Surrogate-model predictions for possibly hypothetical materials (not simulated directly):

CdTaS₂ [P6₃/mmc], (202̄1) facet by ML-r²SCAN → work function 4.4 eV
CuPdPt2C [Ccce], (010) surface by ML-r²SCAN → work function 5.2 eV
ordered Mg₇Ga₀.₅Al₀.₅ [P6̄m2], (101̄0) facet by ML-r²SCAN → work function 3.7 eV
Sc₂Zn₃Ge₃ [Pmmm], (201) facet by ML-r²SCAN → work function 4.1 eV
Zn2Pb2GaTe5 [P21], (001) surface by ML-r²SCAN → work function 4.6 eV
barium cuprate [P4/nmm], (100) facet by ML-r²SCAN → work function 3.8 eV
Zr2SnTe [P63/mmc], (10-13) surface by ML-r2SCAN+rVV10 → work function 3.8 eV
BaMg₄Si₃ [P4/mmm], (102) facet by ML-r²SCAN → work function 3.5 eV
TiIr₂Pd [Immm], (100) facet by ML-r²SCAN → work function 4.8 eV
Y2PdP2 [P63mc], (41-50) surface by ML-r2SCAN+rVV10 → work function 3.6 eV
ordered Hf₀.₅Ti₀.₅N [P6₃/mmc], (101̄1) facet by ML-r²SCAN → work function 3.3 eV
LuMo₆O₃ [P6₃/mmc], (0001) facet by ML-GGA-PBEsol → work function 5.1 eV